Estimates from a network trained on simulations for possibly hypothetical materials (not simulated directly).

Q: What does ML-r2SCAN+rVV10 give for Ca2ScPO6 (P21/c)?
A: The ΔH_f is -3.32 eV per atom.

Q: What does ML-r2SCAN give for Sr3Tc/a-ZrO2 (remark: a learned potential made the glass)?
A: The work per unit area to separate the interface without relaxation is 3.02 J m-2.

Task: estimate the ML-r2SCAN result for amorphous Si56Mg27V17 oxide (remark: a learned potential made the glass).
Answer: E_form -2.86 eV per atom

Q: What does ML-r2SCAN with HSE06 band edges give for the F(O) defect in Li4GeO4 (Cmcm, orthorhombic) (growth conditions giving the lowest defect formation energy) (remark: further charges may be stable)?
A: The formation energy with the Fermi level at midgap is 1.03 eV.

Q: What does ML-HSE06 give for Ba16CrGe16In15 (R3, rhombohedral)?
A: The predicted energy band gap is 0.00 eV.

Task: estimate the ML-PBEsol result for Co3Ir4Pt8 intermetallic (Cmmm, orthorhombic).
Answer: bulk resistivity at room temperature 22.2 μΩ·cm

Task: estimate the ML-r2SCAN result for the lithium calcium iron fluoride LiCa2FeF12 (R32, rhombohedral).
Answer: ΔH_f -2.68 eV per atom

Q: What does ML-RPBE give for the (001) surface of Co4AlB4 (Immm)?
A: The DFT (RPBE) adsorption energy for S* is -1.50 eV.

Q: What does ML-r2SCAN give for Y2MgPt4Si3 (P-4m2)?
A: The predicted energy band gap is 0.00 eV.

Task: estimate the ML-r2SCAN result for the platinum lanthanum oxide Pt2La2O7 (Fd-3m, cubic).
Answer: electron effective mass 1.00 m_e

Q: What does ML-r2SCAN+U on a learned potential's paths give for V(Cr) migration in lanthanum chromium titanium oxide LaCrTiO6 (P-31c, trigonal) (ion charge: 2, path: the easiest)?
A: The migration barrier is 1.90 eV.

Task: estimate the ML-HSE06 result for the (101) HoPS surface (Pnma, orthorhombic) (from the bulk band edges) (remark: 4f levels left out).
Answer: VBM depth below vacuum 4.41 eV